Ca3Pt12Bi (space group P-31m) was studied in ML-r²SCAN, where its Im ε_inter at ħω = 0.5 eV equals 82. Br₂ClEu₃O₃ (space group P4/nmm, #129) was studied in ML-r2SCAN+rVV10, where its volume-normalized absorption cross section of a small nanosphere in water (400–700 nm) equals 2.13 μm²/μm³.